Approximate values from a learned model for materials that may not exist (not simulated directly):

ML-HSE06 hybrid DFT run on CuMoO4 [Cmcm], (010) surface, from the bulk band edges finished: ionization energy = 9.34 eV
ML-HSE06 hybrid DFT run on (100)-oriented ClCuS4Zn4 surface [P2_13], from the bulk band edges finished: ionization energy = 6.30 eV
ML-HSE06 hybrid DFT run on (11-20)-oriented B2Na2O6Sn surface [R-3], from the bulk band edges finished: ionization energy = 7.83 eV
ML-r2SCAN meta-GGA run on (100)-oriented CaLa2O6Ti surface [P2_1/c], from the bulk band edges finished: ionization energy = 5.86 eV
ML-HSE06 hybrid DFT run on (010)-oriented CaO3Pd surface [P2_1/c], from the bulk band edges finished: ionization energy = 7.01 eV
ML-r2SCAN meta-GGA run on CuP2 [P21/c], (100) surface, from the bulk band edges finished: ionization energy = 4.14 eV
ML-r2SCAN meta-GGA run on (01-1)-oriented BaO6SiTe surface [P-1], from the bulk band edges finished: ionization energy = 7.06 eV
ML-HSE06 hybrid DFT run on (10-11)-oriented CsSe2Tb surface [R-3m], from the bulk band edges (remark: 4f levels left out) finished: ionization energy = 4.44 eV
ML-HSE06 hybrid DFT run on (11-1)-oriented AlMg3ScSe9TeZn4 surface [P-1], from the bulk band edges finished: ionization energy = 6.13 eV
ML-HSE06 hybrid DFT run on K2SnSbCl [P3m1], (11-20) surface, from the bulk band edges finished: ionization energy = 3.52 eV
ML-r2SCAN+U run on (001)-oriented trititanium pentoxide surface [C2/m], from the bulk band edges finished: ionization energy = 4.47 eV
ML-HSE06 hybrid DFT run on (01-18)-oriented LaO3P surface [R-3c], from the bulk band edges finished: ionization energy = 5.78 eV
ML-HSE06 hybrid DFT run on Rb4MoF10 [Cm], (001) surface, from the bulk band edges finished: ionization energy = 7.52 eV
ML-HSE06 hybrid DFT run on (10-1)-oriented AuO2Sr surface [C2/m], from the bulk band edges finished: ionization energy = 5.13 eV
ML-r2SCAN+rVV10 run on (101)-oriented Cl6RuTl2 surface [C2/m], from the bulk band edges finished: ionization energy = 6.24 eV
ML-HSE06 hybrid DFT run on (11-20)-oriented germanium telluride surface [R3m], from the bulk band edges finished: ionization energy = 4.71 eV
ML-r2SCAN meta-GGA run on (20-1)-oriented NaO6Si2Y surface [C2/c], from the bulk band edges finished: ionization energy = 7.27 eV
ML-r2SCAN meta-GGA run on (110)-oriented Np2O6Zn surface [Pbcn], from the bulk band edges finished: ionization energy = 6.17 eV
ML-HSE06 hybrid DFT run on (001)-oriented BFP2Sr2 surface [Pnma], from the bulk band edges finished: ionization energy = 4.43 eV
ML-r2SCAN+rVV10 run on C13H9FN4O4 [P-1], (010) surface, from the bulk band edges finished: ionization energy = 5.80 eV
ML-r2SCAN+rVV10 run on (0001)-oriented As2CaRb4 surface [R-3m], from the bulk band edges finished: ionization energy = 2.09 eV
ML-r2SCAN meta-GGA run on (12-32)-oriented AlO3Ru surface [R32], from the bulk band edges finished: ionization energy = 5.22 eV
ML-HSE06 hybrid DFT run on (010)-oriented Ba2O4Zr surface [Pbam], from the bulk band edges finished: ionization energy = 4.29 eV
ML-r2SCAN meta-GGA run on (102)-oriented AlHf2Pt2Sb surface [I-42d], from the bulk band edges finished: ionization energy = 4.57 eV
ML-HSE06 hybrid DFT run on LiCoO2 [R-3m], (0001) surface, from the bulk band edges finished: ionization energy = 3.86 eV
ML-r2SCAN meta-GGA run on (001)-oriented strontium lutetium oxide surface [Pnma], from the bulk band edges finished: ionization energy = 5.47 eV
ML-HSE06 hybrid DFT run on (010)-oriented O4RbSbSi surface [P2_1/c], from the bulk band edges finished: ionization energy = 6.29 eV
ML-r2SCAN meta-GGA run on (110)-oriented H2O2SiZn surface [C2/c], from the bulk band edges finished: ionization energy = 7.48 eV
ML-r2SCAN+rVV10 run on (100)-oriented CsNa2RbSe6Ti2 surface [P-1], from the bulk band edges finished: ionization energy = 4.55 eV
ML-r2SCAN meta-GGA run on (10-2)-oriented selenium trioxide surface [P2_1/c], from the bulk band edges finished: ionization energy = 9.70 eV
ML-HSE06 hybrid DFT run on Ac2Hf2O7 [Fd-3m], (331) surface, from the bulk band edges finished: ionization energy = 5.86 eV
ML-r2SCAN+U run on (101)-oriented Cr12Cs3Mn3Na2O40 surface [Pc], from the bulk band edges finished: ionization energy = 6.57 eV